Estimates for ideal, clean interfaces

face-centered cubic Ag(111) on cubic FeNi3(100); ML-estimated r2SCAN+rVV10; work per unit area to separate the interface into two free surfaces 3.1 J/m2